Neural-network predictions for real and hypothetical materials (not calculations)

| compound | method | remark | electron barrier from the first layer into the second [eV] |
|---|---|---|---|
| InxGa1−xP (x = 0.5)/AlxGa1−xAs (x = 0.25) interface grown on In0.875Al0.125As(001) | ML-HSE06+SOC | this method failed a lab check | -0.07 |
| InxGa1−xAs (x = 0.4375)/Hg0.375Mg0.625S0.8125Te0.1875 interface grown on GaAs(110) | ML-HSE06+SOC | this method failed a lab check | -0.06 |